Neural-network predictions for known or invented materials (not simulated directly).

At the ML-r2SCAN level, a-Fe₀.₄₅Zr₀.₄₄Ni₀.₁₁ (remark: a learned potential made the glass) shows a mean coordination number (MCN) of 12.3. According to ML-r2SCAN with HSE06 band edges, hydrogen in an interstitial position in LiBaP₃O₉ (P2₁2₁2₁, No. 19) (in the growth that favours it most) (remark: further charges may be stable) has a defect formation energy at the valence band maximum (q = -1) of 6.49 eV. At the ML-r2SCAN + SOC level, SrLiScTe₃ (C2/m, No. 12) shows a r2SCAN-calculated gap including spin-orbit effects of 0.74 eV. According to ML-r2SCAN+rVV10, sodium iodide (P6₃mc, No. 186) has an amorphous limit of the lattice thermal conductivity of 0.238 W/(m K). According to ML-r2SCAN, CuMgY₄Se₈ (F4̄3m, No. 216) has a phonon cut-off frequency ν_max of 273 cm⁻¹. According to ML-r2SCAN shifted to the HSE06 gap, Ca₃Y₂Si₃O₁₂ (Ia3̄d, No. 230) has an estimated energy difference ΔE (absorption onset minus band gap) of 0.658 eV. At the ML-r2SCAN+rVV10 level, BaHgICl (P4/nmm, No. 129) shows a hole effective mass along c of 4.6 mₑ. At the ML-r2SCAN level, Sr3Ac3PbAu (Pm-3m) shows a density of electronic states at ε_F of 0.80 per eV per atom. At the ML-r2SCAN+rVV10 level, orthorhombic Sb₂S₃ (100) on an orthorhombic Sc₂Se₃ (001) substrate shows a shortest nearest-neighbor distance across the interface of 2.68 Å. At the ML-HSE06 level, a substitutional sulfur impurity at the chlorine site in Mg₂ZnH₂I₂Cl₆ (P1, No. 1) (remark: further charges may be stable) shows a transition level ε(0/+1) measured down from the CBM of 3.62 eV. At the ML-r2SCAN level, BaZn2In (P63/mmc) shows a lowest plasmon frequency of 9.8 eV. At the ML-r2SCAN+rVV10 level, RbHg₂InS₄ (I222, No. 23) shows a cohesive energy with SOC of 2.80 eV atom⁻¹. At the ML-r2SCAN + SOC level, AgGaBr₂Cl₂ (C2/c, No. 15) shows a r2SCAN-calculated gap including spin-orbit effects of 3.11 eV. According to ML-r2SCAN, Sc₃Pd₂Ag (P4/mmm, No. 123) has an imaginary relative permittivity (2nk) at 633 nm of 5.7. At the ML-r2SCAN+U+rVV10 shifted to the HSE06 gap level, Co₅CdO₁₂ (C2/m, No. 12) shows a long-wavelength birefringence of 0.67. According to ML-r2SCAN, V2Au3 (Immm) has a Poisson's ratio (μ) of 0.341.